Output of a DFT surrogate for known or invented materials (not first-principles results):

Formula, Theory, Remark, Barrier height for holes going from KNdS2 to MgF2 [eV]
MgF2 (110) with a KNdS2 (10-14) overlayer, ML-r2SCAN+rVV10 with HSE06 band edges, 4f levels left out, 5.18